Estimates, from a fitted model

Columns: ML-estimated static dielectric constant; ML-estimated electronic permittivity; ML-estimated thermal conductivity [W m⁻¹ K⁻¹]; ML-estimated highest optical phonon frequency [cm⁻¹]
CI0.75Re0.25 5.9 5.1 3.2 1597
Ba4SmCo3O10 [Cm] 18 4.7 1.6 691
Sr4Zr3O10 36 4.0 3.0 742
PbBiO(VO4) 32 5.1 1.3 891
ErNbS6Ti 38 11 1.7 411
Bi2S3O9 18 3.9 1.5 1087
BaHf(GeTe3)3 17 10 0.48 250
O14Rb3Ta5 [Pbam] 34 3.9 2.1 945
NbGdTiO6 31 5.0 2.4 855
YTiNbO6 25 4.8 2.5 855
Ti0.25Zr0.25Hf0.2375Ru0.0125Sn0.25O2 [Pbcn] 27 4.7 3.1 797
CeYTaSe6 [Pnma] 22 10 0.9 249
NiO0.93F0.07 11 5.0 17 491
Na0.98CrAg1.02S4 11 6.9 0.9 443
Yb2FeSe4 [Fd-3m] 14 7.5 1.6 230
Li3.12P0.96V0.04O4 5.9 2.3 4.6 1136
BiRuO4 48 14 3.2 687
SrSnGeS5 14 5.5 1.0 418
TiErNbO6 26 4.9 2.2 868
Na0.97K0.03CrF4 [P-62m] 5.9 2.1 2.1 629
Si3GePbO9 11 3.1 1.9 1152
BeAlGe0.5Si0.5O5H 7.0 2.8 5.7 1811
Ba2GeBr3NO 9 3.6 1.0 894
Na6NiSe4 9 4.3 1.4 260